Estimates, from a fitted model

# ML-estimated bulk modulus [GPa]; ML-estimated shear modulus [GPa]; ML-estimated total thermal conductivity [W/(m K)]; ML-estimated enthalpy of formation [eV/atom]
Mn0.47Zn0.53Se (F-43m) is 56 19.3 3.71 -0.84
TiMnGaCo is 158 89 16.7 -0.43
SiTeO4 is 54 39.4 3.17 -2.09
K3LuF6 is 36.0 17.6 2.36 -3.57
Sr2CaNi2(BiO4)2 is 82 47.4 1.64 -2.05
Pt2NiCrO8 is 168 65 9.3 -1.04
Pb3SeO6 is 45.0 16.3 1.14 -1.10
Ir2Os is 377 249 100 -0.02